Machine-learning estimates, not calculations

ML-predicted HSE06 gives a nearest-neighbor pair of a sodium atom at an interstitial site and a K_Zr substitution in Hf0.5Zr0.5O2 in hafnia's polar orthorhombic form, with Hf and Zr in alternate (001) planes a binding energy of the neutral pair of 4.81 eV. ML-estimated HSE06 predicts that the As_N-O_N pair in β-Si3N4 has a pair binding energy at total charge -3 of 0.96 eV. ML-HSE06 predicts that a nearest-neighbor pair of a Pt atom occupying a Si site and an Ag_C substitution in 4H-SiC [P63mc] has an energy lowering upon pairing, Ag_C(-1) + Pt_Si(-1) → Ag_C–Pt_Si(-2) of 1.49 eV. ML-HSE06 gives interstitial K beside W on the Hf site in monoclinic HfO2 [P21/c] a charge-conserving binding energy for W_Hf(-1) + K_i(-1) → W_Hf–K_i(-2) of 1.29 eV.